Values estimated by a neural network (not first-principles results)

## (010)-oriented PdFe2Sn3 surface [Cmmm]
ML-r2SCAN meta-GGA results
WF: 4.39 eV

## (100)-oriented BaLaIn4 surface [F-43m]
ML-r2SCAN meta-GGA results
WF: 2.93 eV